A fitted model's guesses for known or invented materials:

ML-r2SCAN with HSE06 band edges run on InLaPO (R3̄m), O vacancy (remark: further charges may be stable) finished: donor level (0/+) above E_v = 1.20 eV
ML-HSE06 run on SnBa₅Te₆ (C2/m), Tm replacing Te (remark: further charges may be stable; 4f levels left out) finished: donor level (0/+) above E_v = 1.60 eV